Predictions of a model fitted to DFT for possibly hypothetical materials (not first-principles results).

At the ML-r2SCAN+U level, InMnVO6 [P-31c] shows a distance to the next conduction band of its spin of 0.01 eV.